{"formula": "GaN2Ta", "sg": "R-3m", "xc": "ML-r²SCAN", "resistivity ρ at 300 K [uOhm cm]": 53}
{"formula": "BaMgZn", "sg": "P6_3/mmc", "xc": "ML-r²SCAN", "compression modulus [GPa]": 23.8}